Learned estimates of DFT results for known or invented materials (not simulated directly):

- Ba3MgTe3O11 [P21/c], at 300 K: ML-r2SCAN+U lattice thermal diffusivity 0.74 mm²/s
- cubic V3Ir4Zr8 [Pm-3m, #221]: ML-DFT (r2SCAN) unscreened plasma energy of free electrons 2.91 eV